Approximate values from a learned model for known or invented materials (not first-principles results):

| Formula | Symmetry | Functional | Hydrostatic bulk modulus [GPa] |
|---|---|---|---|
| tetragonal RhSc2Ru3 | P4/mmm | ML-r²SCAN | 196 |
| tetragonal La15Mg4In | P4/mmm | ML-r²SCAN | 29 |
| triclinic CaLaTiVO6 | P1 | ML-r2SCAN+U | 181 |
| orthorhombic InAlTe3 | Cmc21 | ML-r2SCAN+rVV10 | 25 |
| monoclinic Yb2Nd2Ge6Ir4Pd | Cm | ML-r²SCAN | 123 |
| monoclinic BaMn2FeSi2In9 | C2 | ML-r2SCAN+U | 54 |
| monoclinic Nb2Ni3Sn2Rh18Se12 | C2/m | ML-r²SCAN | 152 |
| BaW2O5(SeO3)2 | Cmc21 | ML-r²SCAN | 47 |
| cubic LiFeIn2 | Fm-3m | ML-r²SCAN | 66 |
| hexagonal GaTl2 | P63/mmc | ML-r²SCAN | 37 |
| tetragonal Ga4In3Sn2 | P4/mmm | ML-r²SCAN | 48 |
| hexagonal TaTi2ZnFe2 | P6/mmm | ML-r²SCAN | 133 |